{"formula": "Hf0.6La0.18Si0.17Al0.05O1.89 glass", "xc": "ML-r²SCAN+rVV10", "remark": "a learned potential made the glass", "tensile modulus [GPa]": 116}
{"formula": "Ta0.77Sn0.23O2.39 glass", "xc": "ML-r²SCAN+rVV10", "remark": "a learned potential made the glass", "tensile modulus [GPa]": 98}
{"formula": "Nb0.36La0.34Al0.3O1.86 glass", "xc": "ML-r²SCAN+rVV10", "remark": "a learned potential made the glass", "tensile modulus [GPa]": 89}
{"formula": "Ba0.53Te0.42W0.05O1.52 glass", "xc": "ML-r²SCAN+rVV10", "remark": "a learned potential made the glass", "tensile modulus [GPa]": 31.9}
{"formula": "silicon-nitrogen-hydrogen glass (81 at.% Si, 8 at.% N and 11 at.% H, mass density 2.235 g cm⁻³)", "xc": "ML-r²SCAN+rVV10", "remark": "a learned potential made the glass", "tensile modulus [GPa]": 105}
{"formula": "amorphous Si35Ag12S53", "xc": "ML-r²SCAN+rVV10", "remark": "a learned potential made the glass", "tensile modulus [GPa]": 34.3}
{"formula": "glassy Zr0.72Y0.12Ta0.1Si0.06", "xc": "ML-r2SCAN", "remark": "a learned potential made the glass; the modulus is about 15% above a fully relaxed glass's", "tensile modulus [GPa]": 69}
{"formula": "Sc0.27Ge0.08Sb0.08Se0.57 glass", "xc": "ML-r²SCAN+rVV10", "remark": "a learned potential made the glass", "tensile modulus [GPa]": 38.9}
{"formula": "Si0.57Ga0.23Sn0.2O1.89 glass", "xc": "ML-r²SCAN+rVV10", "remark": "a learned potential made the glass", "tensile modulus [GPa]": 72}
{"formula": "Ni0.29B0.16C0.03H0.52 glass (mass density 2.195 g cm⁻³)", "xc": "ML-r²SCAN+rVV10", "remark": "a learned potential made the glass", "tensile modulus [GPa]": 153}
{"formula": "amorphous Hf41K40Mg19 oxide", "xc": "ML-r²SCAN+rVV10", "remark": "a learned potential made the glass", "tensile modulus [GPa]": 67}
{"formula": "amorphous H34Nb53Si6O7 at 1.902 g/cm³", "xc": "ML-r²SCAN+rVV10", "remark": "a learned potential made the glass", "tensile modulus [GPa]": 130}